Estimated by a model fitted to DFT

We ran ML-predicted r²SCAN+rVV10 on Mg(0001) on TiO2(001) (brookite structure) (remark: this method failed a lab check: a work of adhesion's change between two substrates) and found that its work of separation is 1.39 J m⁻². We ran ML-predicted r²SCAN+rVV10 on the hafnium diboride (11-20)/Sr2Sn (001) interface (remark: this method failed a lab check: work of separation) and found that its work of separation is 1.85 J m⁻². We ran ML-predicted r²SCAN+rVV10 on P21/m In6S7(101) on P-3m1 CaMg2As2(0001) and found that its work of separation is 0.68 J m⁻². We ran ML-predicted r²SCAN+rVV10 on the PdCoO2 (01-12)/ruthenium (10-11) interface and found that its work of separation is 3.32 J m⁻².